Calculated results with some random noise added

4H-SiC in P63mc, fluorine interstitial paired with a F_i interstitial by approximate HSE06 (remark: the host may rearrange around F_i–F_i(+2)) => energy of the +2/0 transition above the valence band top 0.99 eV
rutile SnO2, Sb_Sn-Zn_Sn pair by approximate HSE06 => thermodynamic charge transition level (0/-1) from the valence band 1 eV
polar orthorhombic HfO2, Sr on Hf's site by approximate HSE06 (remark: the host may rearrange around Sr_Hf(+1)) => thermodynamic charge transition level (+1/0) from the valence band 0.06 eV
monoclinic ZrO2 in P21/c, one Hf atom in place of a host Zr atom with a single F interstitial as its nearest neighbour by approximate HSE06 (remark: Hf_Zr–F_i can rearrange into a lower defect) => (0/-1) level measured from the valence band maximum 1.34 eV
h-BN, B on N's site next to Mg on B's site by approximate HSE06 => E(+2/+1) − E_VBM 2.11 eV
CaF2 in Fm-3m, single Na atom replacing Ca paired with La substituting for Ca at nearest-neighbour distance by approximate HSE06 => +1/0 charge-state transition energy above the VBM 0.73 eV
alpha-Al2O3 in R-3c, N_O-Zn_Al complex by approximate HSE06 => +2/0 level, VBM-referenced 1.53 eV
wurtzite AlN in P63mc, Ca atom occupying an Al site paired with a N vacancy by approximate HSE06 => transition level above valence band (-1/-2) 5.11 eV
α-GaN, Ga vacancy beside a F_N substitution by approximate HSE06 => transition level above valence band (+2/+1) 0.22 eV
bixbyite Y2O3, Ge on the Y sublattice paired with Ge on the Y sublattice at nearest-neighbour distance by approximate HSE06 => transition level above valence band (+2/0) 3.12 eV
Hf0.5Zr0.5O2 in hafnia's polar orthorhombic form, with Hf and Zr in alternate (001) planes, nearest-neighbour configuration of Y occupying one Hf site and Y at a site normally held by Zr by approximate HSE06 (remark: the host may rearrange around Y_Hf–Y_Zr(+1)) => location of ε(+1/0) above the valence band edge 0.8 eV
cubic diamond (C), Al on the C sublattice paired with the C interstitial at nearest-neighbour distance by approximate HSE06 (remark: Al_C–C_i(+2) has rearranged away from the named sites) => +2/0 level relative to the VBM 1.25 eV
α-quartz SiO2, vacancy left by a missing O atom as a nearest neighbour of Ge occupying one Si site by approximate HSE06 (remark: the host may rearrange around Ge_Si–v_O(-2)) => position of the -1/-2 level above the VBM 6.93 eV
zinc-blende InP in F-43m, Be on In's site next to C on P's site by approximate HSE06 (remark: Be_In–C_P(+3) has rearranged away from the named sites) => transition level above valence band (+3/-1) 0.56 eV
β-Si3N4, C_Si-P_Si complex by approximate HSE06 => E(+1/0) − E_VBM 2.43 eV
Cu2O in Pn-3m, Na on Cu's site next to interstitial H by approximate HSE06 => +1/0 level relative to the VBM 0.8 eV
hexagonal La2O3, N_O-V_La complex by approximate HSE06 => ε(+2/+1) − E_V 2.39 eV